Task: estimate the ML model of a dielectric-dependent hybrid+SOC result for the β-Ga1.25Al0.75O3/β-In0.5Al1.5O3 heterojunction grown on β-Ga2O3(001) (remark: this method failed a lab check).
Answer: conduction band offset E_c(β-Al1.5In0.5O3) − E_c(β-Al0.75Ga1.25O3) 0.18 eV

Q: What does an ML model of a dielectric-dependent hybrid+SOC give for the KNbO3/LaLu0.25Sc0.75O3 heterojunction grown on PrScO3(001) (remark: this method failed a lab check)?
A: The conduction band offset E_c(LaSc0.75Lu0.25O3) − E_c(KNbO3) is 3.40 eV.

Task: estimate the ML model of a dielectric-dependent hybrid+SOC result for the SrGe0.25Sn0.75O3/KSb0.75Nb0.25O3 heterojunction grown on KTa0.75Nb0.25O3(001) (remark: this method failed a lab check).
Answer: conduction band offset E_c(KNb0.25Sb0.75O3) − E_c(SrSn0.75Ge0.25O3) -1.02 eV

Q: What does an ML model of a dielectric-dependent hybrid+SOC give for SrTiO3/LaSc0.75In0.25O3 on Ca0.5Pb0.5Zr0.5Hf0.5O3(001) (remark: this method failed a lab check)?
A: The conduction band offset E_c(LaSc0.75In0.25O3) − E_c(SrTiO3) is 2.77 eV.

Task: estimate the ML model of a dielectric-dependent hybrid+SOC result for the BaTi0.5Hf0.5O3/BaSn0.5Hf0.5O3 heterojunction grown on BaHf0.5Ti0.5O3(001) (remark: this method failed a lab check).
Answer: conduction band offset E_c(BaHf0.5Sn0.5O3) − E_c(BaHf0.5Ti0.5O3) 2.17 eV

Task: estimate the ML model of a dielectric-dependent hybrid+SOC result for the BaZrO3/PbSnO3 heterojunction grown on SrSnO3(001) (remark: this method failed a lab check).
Answer: conduction band offset E_c(PbSnO3) − E_c(BaZrO3) -1.35 eV

Task: estimate the ML model of a dielectric-dependent hybrid+SOC result for BaSnO3/LaAl0.25Sc0.75O3 on NdScO3(001) (remark: this method failed a lab check).
Answer: conduction band offset E_c(LaAl0.25Sc0.75O3) − E_c(BaSnO3) 3.35 eV

Task: estimate the ML model of a dielectric-dependent hybrid+SOC result for NaSbO3/BaSn0.5Ge0.5O3 on KNbO3(001) (remark: this method failed a lab check).
Answer: conduction band offset E_c(BaSn0.5Ge0.5O3) − E_c(NaSbO3) -0.40 eV

Task: estimate the ML model of a dielectric-dependent hybrid+SOC result for the BiLu0.25Al0.75O3/KSb0.25Ta0.75O3 heterojunction grown on YAl0.5Sc0.5O3(001) (remark: this method failed a lab check).
Answer: conduction band offset E_c(KTa0.75Sb0.25O3) − E_c(BiAl0.75Lu0.25O3) 0.13 eV

Q: What does an ML model of a dielectric-dependent hybrid+SOC give for the β-Al0.75In0.5Ga0.75O3/β-Al1.25In0.25Ga0.5O3 heterojunction grown on β-Al1.25In0.5Ga0.25O3(−201) (remark: this method failed a lab check)?
A: The conduction band offset E_c(β-Al1.25In0.25Ga0.5O3) − E_c(β-Al0.75In0.5Ga0.75O3) is 0.49 eV.

Q: What does an ML model of a dielectric-dependent hybrid+SOC give for the PbSnO3/PbZrO3 heterojunction grown on SrTiO3(001) (remark: this method failed a lab check)?
A: The conduction band offset E_c(PbZrO3) − E_c(PbSnO3) is 0.41 eV.

Task: estimate the ML model of a dielectric-dependent hybrid+SOC result for the LaInO3/PbSnO3 heterojunction grown on SrHf0.75Ti0.25O3(001) (remark: this method failed a lab check).
Answer: conduction band offset E_c(PbSnO3) − E_c(LaInO3) -1.45 eV

Task: estimate the ML model of a dielectric-dependent hybrid+SOC result for the β-In0.25Al0.75GaO3/β-Al0.5In0.25Ga1.25O3 heterojunction grown on β-Al0.25Ga1.75O3(−201) (remark: this method failed a lab check).
Answer: conduction band offset E_c(β-Al0.5In0.25Ga1.25O3) − E_c(β-Al0.75In0.25GaO3) -0.25 eV

Task: estimate the ML model of a dielectric-dependent hybrid+SOC result for the KNbO3/LaSc0.75Ga0.25O3 heterojunction grown on LaGa0.25Sc0.75O3(001) (remark: this method failed a lab check).
Answer: conduction band offset E_c(LaGa0.25Sc0.75O3) − E_c(KNbO3) 3.41 eV

Task: estimate the ML model of a dielectric-dependent hybrid+SOC result for the LaSc0.25Al0.75O3/AgTaO3 heterojunction grown on KNbO3(001) (remark: this method failed a lab check).
Answer: conduction band offset E_c(AgTaO3) − E_c(LaAl0.75Sc0.25O3) -2.11 eV

Q: What does an ML model of a dielectric-dependent hybrid+SOC give for the Ba0.5Ca0.5Sn0.5Ti0.5O3/KNbO3 heterojunction grown on SrHfO3(001) (remark: this method failed a lab check)?
A: The conduction band offset E_c(KNbO3) − E_c(Ba0.5Ca0.5Sn0.5Ti0.5O3) is -1.49 eV.

Task: estimate the ML model of a dielectric-dependent hybrid+SOC result for β-Al0.75In0.5Ga0.75O3/β-Al1.5Ga0.5O3 on β-Al0.75In0.25GaO3(−201) (remark: this method failed a lab check).
Answer: conduction band offset E_c(β-Al1.5Ga0.5O3) − E_c(β-Al0.75In0.5Ga0.75O3) 0.98 eV

Task: estimate the ML model of a dielectric-dependent hybrid+SOC result for PbHf0.25Ti0.75O3/Y0.5Bi0.5ScO3 on NdGaO3(001) (remark: this method failed a lab check).
Answer: conduction band offset E_c(Y0.5Bi0.5ScO3) − E_c(PbHf0.25Ti0.75O3) 1.75 eV

Q: What does an ML model of a dielectric-dependent hybrid+SOC give for the β-In0.5Al1.5O3/β-Al1.25In0.5Ga0.25O3 heterojunction grown on β-Al1.5In0.25Ga0.25O3(001) (remark: this method failed a lab check)?
A: The conduction band offset E_c(β-Al1.25In0.5Ga0.25O3) − E_c(β-Al1.5In0.5O3) is -0.38 eV.

Q: What does an ML model of a dielectric-dependent hybrid+SOC give for the Ca0.5Sr0.5SnO3/La0.5Y0.5Al0.25Sc0.75O3 heterojunction grown on SrTiO3(001) (remark: this method failed a lab check)?
A: The conduction band offset E_c(La0.5Y0.5Al0.25Sc0.75O3) − E_c(Sr0.5Ca0.5SnO3) is 2.33 eV.

Task: estimate the ML model of a dielectric-dependent hybrid+SOC result for the PbSnO3/SrTi0.5Zr0.5O3 heterojunction grown on SrZr0.5Sn0.5O3(001) (remark: this method failed a lab check).
Answer: conduction band offset E_c(SrZr0.5Ti0.5O3) − E_c(PbSnO3) 0.76 eV

Task: estimate the ML model of a dielectric-dependent hybrid+SOC result for the β-Al0.75In0.5Ga0.75O3/β-Ga0.75Al1.25O3 heterojunction grown on β-Al0.75Ga1.25O3(010) (remark: this method failed a lab check).
Answer: conduction band offset E_c(β-Al1.25Ga0.75O3) − E_c(β-Al0.75In0.5Ga0.75O3) 1.50 eV

Q: What does an ML model of a dielectric-dependent hybrid+SOC give for the Pb0.5Ba0.5ZrO3/Sr0.5Ba0.5ZrO3 heterojunction grown on LaLuO3(001) (remark: this method failed a lab check)?
A: The conduction band offset E_c(Ba0.5Sr0.5ZrO3) − E_c(Ba0.5Pb0.5ZrO3) is 0.36 eV.

Task: estimate the ML model of a dielectric-dependent hybrid+SOC result for Ca0.5Pb0.5ZrO3/K0.5Ag0.5TaO3 on BiScO3(001) (remark: this method failed a lab check).
Answer: conduction band offset E_c(K0.5Ag0.5TaO3) − E_c(Ca0.5Pb0.5ZrO3) -1.65 eV

Q: What does an ML model of a dielectric-dependent hybrid+SOC give for the β-Al0.25In0.5Ga1.25O3/β-Al1.25In0.5Ga0.25O3 heterojunction grown on β-Ga2O3(−201) (remark: this method failed a lab check)?
A: The conduction band offset E_c(β-Al1.25In0.5Ga0.25O3) − E_c(β-Al0.25In0.5Ga1.25O3) is 0.67 eV.

Task: estimate the ML model of a dielectric-dependent hybrid+SOC result for the β-AlGa0.75In0.25O3/β-In0.25Al0.75YO3 heterojunction grown on β-In0.5Ga1.5O3(001) (remark: this method failed a lab check).
Answer: conduction band offset E_c(β-Al0.75In0.25YO3) − E_c(β-AlIn0.25Ga0.75O3) 1.06 eV

Q: What does an ML model of a dielectric-dependent hybrid+SOC give for SrHfO3/Sr0.5Pb0.5SnO3 on BaSnO3(001) (remark: this method failed a lab check)?
A: The conduction band offset E_c(Sr0.5Pb0.5SnO3) − E_c(SrHfO3) is -2.41 eV.

Task: estimate the ML model of a dielectric-dependent hybrid+SOC result for the β-Ga2O3/β-Ga0.5Al1.5O3 heterojunction grown on β-Al1.25Ga0.75O3(−201) (remark: this method failed a lab check).
Answer: conduction band offset E_c(β-Al1.5Ga0.5O3) − E_c(β-Ga2O3) 1.32 eV

Task: estimate the ML model of a dielectric-dependent hybrid+SOC result for La0.5Y0.5ScO3/SrSnO3 on Sr0.5Pb0.5TiO3(001) (remark: this method failed a lab check).
Answer: conduction band offset E_c(SrSnO3) − E_c(La0.5Y0.5ScO3) -2.58 eV

Q: What does an ML model of a dielectric-dependent hybrid+SOC give for the KSb0.5Ta0.5O3/LaSc0.5Ga0.5O3 heterojunction grown on SrTiO3(001) (remark: this method failed a lab check)?
A: The conduction band offset E_c(LaGa0.5Sc0.5O3) − E_c(KTa0.5Sb0.5O3) is 1.79 eV.

Task: estimate the ML model of a dielectric-dependent hybrid+SOC result for β-AlIn0.5Ga0.5O3/β-Al0.75Ga1.25O3 on β-AlGaO3(−201) (remark: this method failed a lab check).
Answer: conduction band offset E_c(β-Al0.75Ga1.25O3) − E_c(β-AlIn0.5Ga0.5O3) 0.43 eV

Task: estimate the ML model of a dielectric-dependent hybrid+SOC result for β-Y0.75Gd1.25O3/β-Al1.25Ga0.75O3 on β-Al0.75In0.25GaO3(010) (remark: this method failed a lab check).
Answer: conduction band offset E_c(β-Al1.25Ga0.75O3) − E_c(β-Y0.75Gd1.25O3) -0.52 eV